{"compound": "Zn10Cu9Ag6W5", "space_group": "Aea2", "method": "ML-DFT-r2SCAN", "Re(ε) at 633 nm": -8}
{"compound": "Sc6Zn3Cr3In16", "space_group": "I4/mmm", "method": "ML-DFT-r2SCAN", "Re(ε) at 633 nm": -2}
{"compound": "ThAl3", "space_group": "Cmcm", "method": "ML-DFT-r2SCAN", "Re(ε) at 633 nm": -7}
{"compound": "VTaC", "space_group": "P3m1", "method": "ML-DFT-r2SCAN", "Re(ε) at 633 nm": 5}
{"compound": "Sr2EuSn6", "space_group": "R-3m", "method": "ML-DFT-r2SCAN", "Re(ε) at 633 nm": -5}
{"compound": "La12CoPt4Rh7Au12", "space_group": "P-62m", "method": "ML-DFT-r2SCAN", "Re(ε) at 633 nm": 1}
{"compound": "Sc2Fe3Sn", "space_group": "P63/mmc", "method": "ML-DFT-r2SCAN", "Re(ε) at 633 nm": -1}
{"compound": "Ca3Ag4Au3", "space_group": "Pnma", "method": "ML-DFT-r2SCAN", "Re(ε) at 633 nm": -10}
{"compound": "MgZr2Pt3", "space_group": "R-3m", "method": "ML-DFT-r2SCAN", "Re(ε) at 633 nm": -1}
{"compound": "La2ZrMgC", "space_group": "P4/mmm", "method": "ML-DFT-r2SCAN", "Re(ε) at 633 nm": -1}
{"compound": "CuAuTa2Se5", "space_group": "C2/m", "method": "ML-DFT-r2SCAN", "Re(ε) at 633 nm": 9}
{"compound": "LaMn3Si2", "space_group": "Imma", "method": "ML-DFT-r2SCAN", "Re(ε) at 633 nm": 4}